# Neural-network predictions (not first-principles results)

| crystal | space group | method | elastic anisotropy index Aᵁ |
|---|---|---|---|
| La4Fe3Ga16 | P4/mmm | ML-r2SCAN | 0.15 |